Throughout this document, values are a machine-learned model's estimates of what the named functional would produce, not calculations or measurements. Some random noise has been added.

For a Br-for-S substitution paired with a W interstitial in 2H-molybdenum disulfide, the complex binding energy (> 0 is attractive) for neutral pair from neutral constituents expected from ML-estimated HSE06 hybrid DFT is -0.1 eV.
Checked the ML-estimated HSE06 hybrid DFT pairing energy for neutral pair from neutral constituents (positive if bound) for Bi on O's site next to F on O's site in MgO (Fm-3m) and got about 4.5 eV.
The ML-estimated HSE06 hybrid DFT functional places the binding energy (positive if they attract) (between neutral defects) for the Na–Ti complex (Na_{Ge}–Ti_{i}) in α-quartz GeO2 at 8.11 eV.
The predicted binding energy of the complex (isolated defects minus complex) for neutral defects for Bi on O's site next to Bi on O's site in HfZrO4 (Pc, an ordered alloy), using ML-estimated HSE06 hybrid DFT, is 0.7 eV.
Property: pairing energy for neutral defects (> 0 is attractive); system: a pair made of a substitutional In impurity at the Zn site and a substitutional W impurity at the Zn site in zinc-blende ZnTe; ML-estimated HSE06 hybrid DFT value: 0.5 eV.
Based on ML-estimated HSE06 hybrid DFT, the association energy (neutral pair from neutral constituents, > 0 is attractive) for interstitial Cr next to interstitial Ni in wurtzite GaN (P63mc) is estimated at 2.11 eV.
With exchange and correlation described by ML-estimated HSE06 hybrid DFT, the complex binding energy for neutral defects (positive means attraction) for a Fe–Mn defect pair (Fe_i–Mn_i) in HfO4Si (I4_1/amd) is 0.0 eV.
For a system consisting of the H–Al complex (H_O–Al_Zn) in GaInO₄Zn (P2/m, No. 10, atomically ordered alloy), the ML-estimated HSE06 hybrid DFT binding energy of the complex for neutral defects (isolated defects minus complex) is 0.5 eV.
If ML-estimated HSE06 hybrid DFT is used for the complex formed by gallium-site hafnium and phosphorus-site silicon (Hf_Ga–Si_P) in zinc blende GaP, the resulting E_bind (neutral defects, > 0 is attractive) is 1.3 eV.
Note that the ML-estimated HSE06 hybrid DFT pair binding energy (positive if bound) for neutral defects for the platinum-lithium pair (Pt_Ti–Li_Ti) in rutile TiO2 (P42/mnm, tetragonal) is 0.5 eV.
Turning to a pair made of an interstitial S atom and an interstitial H atom in wurtzite ZnO (P6_3mc), the ML-estimated HSE06 hybrid DFT E_b for neutral defects (positive means attraction) amounts to 2.3 eV.
Modelling the N_O–N_O complex in wurtzite zinc oxide (P6₃mc, No. 186) with ML-estimated HSE06 hybrid DFT, one finds that the complex binding energy for neutral pair from neutral constituents (> 0 is attractive) is 0.09 eV.
The association energy (neutral pair from neutral constituents, energy cost of separating the pair) obtained with ML-estimated HSE06 hybrid DFT for the molybdenum interstitial complexed with a boron monovacancy in hexagonal BN is 8.0 eV.
For As on P's site next to Cl on P's site in zinc-blende InP (F-43m), the binding energy (positive if they attract) (between neutral defects) expected from ML-estimated HSE06 hybrid DFT is 0.10 eV.
For reference, the ML-estimated HSE06 hybrid DFT pairing energy (positive = bound) for neutral defects for As on O's site next to P on O's site in ceria (CeO2) (Fm-3m) is 1.9 eV.
Checked the ML-estimated HSE06 hybrid DFT complex binding energy (neutral defects, > 0 is attractive) for Sr on Ga's site next to Ti on Ga's site in zinc-blende GaAs (F-43m) and got 1.89 eV.
In the case of Au in an interstitial position paired with Mg replacing Ge in quartz-type germanium oxide, the binding energy (positive means attraction) for neutral defects from ML-estimated HSE06 hybrid DFT is 2.9 eV.
